Neural-network predictions for materials that may not exist:

Task: estimate the ML-r²SCAN result for AuCa₄In in C2/c, monoclinic.
Answer: estimated band gap with spin-orbit coupling 0.00 eV

Task: estimate the ML-r²SCAN result for La₂Pt₄SbSi₃ in P-4m2, tetragonal.
Answer: estimated band gap with spin-orbit coupling 0.00 eV

Task: estimate the ML-HSE result for Gd₂S₄Zn in Fd-3m, cubic.
Answer: estimated band gap with spin-orbit coupling 1.46 eV

Q: What does ML-HSE give for AtO₂PbSb in Cmcm, orthorhombic?
A: The estimated band gap with spin-orbit coupling is 1.53 eV.

Task: estimate the ML-r²SCAN result for Sc4SnSiC in Cmcm.
Answer: estimated band gap with spin-orbit coupling 0.00 eV

Q: What does ML-r²SCAN give for Cu₃Li₂ in I4/mmm, tetragonal?
A: The estimated band gap with spin-orbit coupling is 0.00 eV.

Q: What does ML-HSE give for AgS₃SiSr in P2₁/m, monoclinic?
A: The estimated band gap with spin-orbit coupling is 2.33 eV.

Task: estimate the ML-HSE result for Mo₇RuZn₄₈ in Fm-3m, cubic.
Answer: estimated band gap with spin-orbit coupling 0.01 eV

Task: estimate the ML-r²SCAN result for RbAgS3 in C2/c.
Answer: estimated band gap with spin-orbit coupling 1.56 eV

Q: What does ML-r²SCAN give for Ba3Zn9B4O18 in C2?
A: The estimated band gap with spin-orbit coupling is 2.90 eV.

Q: What does ML-r²SCAN+U give for MnNb₂O₈Sn in P2₁/c, monoclinic?
A: The estimated band gap with spin-orbit coupling is 2.17 eV.

Task: estimate the ML-r²SCAN+rVV10 result for Cs₂PbS₂ in P2₁/c, monoclinic.
Answer: estimated band gap with spin-orbit coupling 1.76 eV

Task: estimate the ML-HSE result for Cd₄P₂Se in Cmcm, orthorhombic.
Answer: estimated band gap with spin-orbit coupling 0.72 eV

Task: estimate the ML-HSE result for Rb2Cu2SeO in Amm2.
Answer: estimated band gap with spin-orbit coupling 2.51 eV

Q: What does ML-HSE give for B₄I₆N₄O₅Zr₄ in Immm, orthorhombic?
A: The estimated band gap with spin-orbit coupling is 1.98 eV.

Task: estimate the ML-r²SCAN result for Zr6PtSr2 in P-62m.
Answer: estimated band gap with spin-orbit coupling 0.00 eV